# Output of a DFT surrogate for real and hypothetical materials

Mn3V5Sn2Ir5Se20 [P3m1] by ML-r2SCAN (remark: without LO-TO splitting) => top zone-centre optical mode 303 cm-1
Sn14Te2Se21S8 [P63/mmc] by ML-r2SCAN+rVV10 (remark: without LO-TO splitting) => top zone-centre optical mode 330 cm-1
Cu2InAlTe2S2 [P1] by ML-r2SCAN (remark: without LO-TO splitting) => top zone-centre optical mode 391 cm-1
Ca3Ga2N4 [Pnna] by ML-r2SCAN (remark: without LO-TO splitting) => top zone-centre optical mode 678 cm-1
Na3HoBr6 [P21/c] by ML-r2SCAN+rVV10 (remark: without LO-TO splitting) => top zone-centre optical mode 205 cm-1
SnCl2 [Pnma] by ML-r2SCAN+rVV10 (remark: without LO-TO splitting) => top zone-centre optical mode 247 cm-1
GdScV2O8 [I-4m2] by ML-r2SCAN (remark: without LO-TO splitting) => top zone-centre optical mode 927 cm-1
C2N2Se [Cmce] by ML-r2SCAN+rVV10 (remark: without LO-TO splitting) => top zone-centre optical mode 2397 cm-1
Sr2Ta6O13 [C2/m] by ML-r2SCAN+U (remark: without LO-TO splitting) => top zone-centre optical mode 778 cm-1
Ba2SrIn2As4 [Imm2] by ML-r2SCAN+rVV10 (remark: without LO-TO splitting) => top zone-centre optical mode 210 cm-1
andradite (Ca3Fe2Si3O12) by ML-r2SCAN+U (remark: without LO-TO splitting) => top zone-centre optical mode 977 cm-1
Li2EuSiO4 [P3121] by ML-PBEsol+U (remark: without LO-TO splitting) => top zone-centre optical mode 926 cm-1
Hg2TaF6 [Cmmm] by ML-r2SCAN+rVV10 (remark: without LO-TO splitting) => top zone-centre optical mode 657 cm-1
SrTl8Si2Ge2Se3S12 [P-1] by ML-r2SCAN+rVV10 (remark: without LO-TO splitting) => top zone-centre optical mode 529 cm-1
NaU2Ni3PO12 [C2] by ML-r2SCAN+U (remark: without LO-TO splitting) => top zone-centre optical mode 965 cm-1
Sc2Si2O7 [C2/m] by ML-r2SCANh (remark: without LO-TO splitting) => top zone-centre optical mode 1140 cm-1